Machine-learning estimates, not calculations

Formula; Functional; Remark; Ideal work of separation (W_sep) [J m⁻²]
hexagonal Zr3Al3C5(0001)/cubic ZrIr3(111); ML-predicted r²SCAN+rVV10; -; 4.18
Fm-3m Na2O(111) on R-3m RbErO2(10-14); ML-predicted r²SCAN+rVV10; -; 0.57
hexagonal CuS(0001)/tetragonal Rb2CaH4(001); ML-predicted r²SCAN+rVV10; this method failed a lab check: work of separation; 0.75
SiC(100) (F-43m)/orthorhombic BeO2H2(011); ML-predicted r²SCAN+rVV10; -; 1.73
monoclinic Ni3Sn4(100)/cubic GaAs(100); ML-predicted r²SCAN+rVV10; this method failed a lab check: work of separation; 1.77
cubic ZrB12(110)/monoclinic Ba2TiO4(10-1); ML-predicted r²SCAN+rVV10; this method failed a lab check: work of separation; 2.03
Pm-3m HfRu(110) on P63/mmc Tm(0001); ML-predicted r²SCAN+rVV10; -; 3.44
hexagonal TiB2(10-12)/tetragonal AcOCl(001); ML-predicted r²SCAN+rVV10; this method failed a lab check: work of separation; 0.74